## TiH2/AlGaN2(000-1) interface
ML-r2SCAN with HSE06 band edges results
remark: this method failed a lab check
n-type Schottky barrier height: 1.4 eV

## Sr5Ge3/InGaP2(001) interface
ML-r2SCAN with HSE06 band edges results
remark: this method failed a lab check
n-type Schottky barrier height: 0.8 eV

## VB/AlGaN2(10-10) interface
ML-r2SCAN with HSE06 band edges results
remark: this method failed a lab check
n-type Schottky barrier height: 1.7 eV

## ScSn2/BAs(001) interface
ML-r2SCAN with HSE06 band edges results
remark: this method failed a lab check
n-type Schottky barrier height: 1.0 eV

## V5Si3/AlSb(110) interface
ML-r2SCAN with HSE06 band edges results
remark: this method failed a lab check
n-type Schottky barrier height: 0.8 eV

## ScNi/Ge(100) interface
ML-r2SCAN with HSE06 band edges results
remark: this method failed a lab check
n-type Schottky barrier height: 0.3 eV

## Zr2Ag/Ge(111) interface
ML-r2SCAN with HSE06 band edges results
remark: this method failed a lab check
n-type Schottky barrier height: 0.5 eV

## V3Rh/InAlP2(001) interface
ML-r2SCAN with HSE06 band edges results
remark: this method failed a lab check
n-type Schottky barrier height: 1.1 eV

## YIr2 on ZnO(000-1)
ML-r2SCAN with HSE06 band edges results
remark: this method failed a lab check
n-type Schottky barrier height: 0.0 eV

## ScAg4/GaN(10-10) interface
ML-r2SCAN with HSE06 band edges results
remark: this method failed a lab check
n-type Schottky barrier height: 0.6 eV

## NiP/c-BN(001) interface
ML-r2SCAN with HSE06 band edges results
remark: this method failed a lab check
n-type Schottky barrier height: 3.0 eV

## HfRh/InGaP2(001) interface
ML-r2SCAN with HSE06 band edges results
remark: this method failed a lab check
n-type Schottky barrier height: 0.7 eV